ML-r2SCAN+rVV10 gives MgZn2Te3 [#44] (temp. 300 K) a coherences' conductivity κC as a percentage of total lattice thermal conductivity of 0.7.